Surrogate-model predictions

pentatitanium trisilicide (10-10) with a rhenium(0001) overlayer was studied in estimated r2SCAN+rVV10, where its work of separation equals 5.22 J/m².
cesium hexachloroplumbate(IV) (100) with a magnesium carbonate (10-14) overlayer was studied in estimated r2SCAN+rVV10, where its work of separation equals 0.18 J/m².
PrHg(111) with a Nb<sub>5</sub>N<sub>6</sub>(0001) overlayer was studied in estimated r2SCAN+rVV10, where its work of separation equals 3.06 J/m².
Fdd2 Y3Ge5(001) on Pbca PdSe2(001) was studied in estimated r2SCAN+rVV10 (remark: this method failed a lab check: work of separation), where its work of separation equals 0.94 J/m².
Fddd Ag2SO4(001) on P-3m1 MgBr2(0001) was studied in estimated r2SCAN+rVV10, where its work of separation equals 0.27 J/m².
Pm-3m FeRh(100) on Pm-3m LuPd(100) was studied in estimated r2SCAN+rVV10, where its work of separation equals 3.79 J/m².
TbHg(110) with a dysprosium dihydride (110) overlayer was studied in estimated r2SCAN+rVV10, where its work of separation equals 1.77 J/m².
Within estimated r2SCAN+rVV10, rubidium calcium fluoride (110) with a platinum manganese (110) overlayer (remark: this method failed a lab check: work of separation) is found to have a work of separation of 0.85 J/m².
Fm-3m Ag(111) on Pm-3m HoTl(111) was studied in estimated r2SCAN+rVV10, where its work of separation equals 1.81 J/m².
I41/amd In2S3(001) on P-43m Cu3VS4(100) was studied in estimated r2SCAN+rVV10, where its work of separation equals 0.85 J/m².
zirconium trisulfide (001) with a silver gallium telluride (101) overlayer was studied in estimated r2SCAN+rVV10, where its work of separation equals 0.19 J/m².
Within estimated r2SCAN+rVV10, Cr<sub>5</sub>B<sub>3</sub>(001) with a CuAu<sub>3</sub>(100) overlayer is found to have a work of separation of 4.43 J/m².
Hf<sub>3</sub>Ge<sub>2</sub>(100) with an ytterbium(110) overlayer was studied in estimated r2SCAN+rVV10, where its work of separation equals 2.1 J/m².
P63/m Nb3Se4(10-10) on Pm-3m YAg(110) was studied in estimated r2SCAN+rVV10, where its work of separation equals 1.89 J/m².
Within estimated r2SCAN+rVV10, titanium disilicide (001) (Fddd) with a palladium silicide (0001) overlayer is found to have a work of separation of 3.2 J/m².
Within estimated r2SCAN+rVV10, BaPdS<sub>2</sub>(110) with a chromium antimonide (10-10) overlayer (remark: this method failed a lab check: work of separation) is found to have a work of separation of 0.79 J/m².
Within estimated r2SCAN+rVV10, Ti<sub>5</sub>Si<sub>4</sub>(001) with a silver(100) overlayer is found to have a work of separation of 2.48 J/m².
YGe<sub>3</sub>(021) with a tantalum diantimonide (20-1) overlayer was studied in estimated r2SCAN+rVV10, where its work of separation equals 1.26 J/m².
SrPd<sub>5</sub>(10-10) with a bismuth(0001) overlayer was studied in estimated r2SCAN+rVV10, where its work of separation equals 2.19 J/m².
antimony trisulfide (100) with a strontium metatantalate (100) overlayer was studied in estimated r2SCAN+rVV10, where its work of separation equals 0.56 J/m².
titanium dioxide (101) (I4<sub>1</sub>/amd) with a barium iodide (101) overlayer was studied in estimated r2SCAN+rVV10, where its work of separation equals 0.51 J/m².
Pm-3n V3Si(110) on Fd-3m LaRh2(110) was studied in estimated r2SCAN+rVV10, where its work of separation equals 4.74 J/m².
Within estimated r2SCAN+rVV10, potassium auride oxide (110) with a selenium(10-10) overlayer is found to have a work of separation of 0.49 J/m².
CuPN<sub>2</sub>(101) with a hafnium nitride (100) overlayer was studied in estimated r2SCAN+rVV10 (remark: this method failed a lab check: work of separation), where its work of separation equals 2.69 J/m².
Within estimated r2SCAN+rVV10, hafnium monosilicide (001) with a zirconium monosulfide (001) overlayer is found to have a work of separation of 1.49 J/m².
cesium fluoride (110) with a titanium disilicide (001) (Fddd) overlayer was studied in estimated r2SCAN+rVV10 (remark: this method failed a lab check: work of separation), where its work of separation equals 0.95 J/m².
Gd<sub>2</sub>BiO<sub>2</sub>(103) with a Zr<sub>3</sub>AlN(001) overlayer was studied in estimated r2SCAN+rVV10, where its work of separation equals 2.3 J/m².
Within estimated r2SCAN+rVV10, F-43m AlAs(110) on I-42d AgGaTe2(101) is found to have a work of separation of 0.66 J/m².
TmAu(110) with a Ni<sub>3</sub>Sn<sub>4</sub>(001) overlayer was studied in estimated r2SCAN+rVV10, where its work of separation equals 2.34 J/m².
Within estimated r2SCAN+rVV10, thorium monotelluride (111) with a tantalum digermanide (10-11) overlayer is found to have a work of separation of 2.9 J/m².
praseodymium oxyselenide (0001) with a PtTe(0001) overlayer was studied in estimated r2SCAN+rVV10 (remark: this method failed a lab check: work of separation), where its work of separation equals 0.76 J/m².
Within estimated r2SCAN+rVV10, Im-3m Nb(110) on Fm-3m Cu(100) is found to have a work of separation of 3.67 J/m².